Surrogate-model predictions

Within ML-predicted r²SCAN+rVV10, RuAl(110) on Sn-terminated Zr₂SnC(0001) (211 MAX type) (remark: this method has passed no lab check, and failed one on pairs that react) is found to have a work of separation of 3.29 J/m².
Pm3̄m PdCu₃(110) covered by P6₃/m Nb₃Te₄(101̄0) was studied in ML-predicted r²SCAN+rVV10, where its work of separation equals 2.09 J/m².